Surrogate-model predictions

| crystal | theory | W_sep [J/m2] |
|---|---|---|
| P213 PdGa(100) on Pm-3m HoTl(110) | estimated r²SCAN+rVV10 | 2.28 |
| monoclinic SrNb2O6(011)/rhombohedral Sb2Te3(0001) interface | estimated r²SCAN+rVV10 | 0.3 |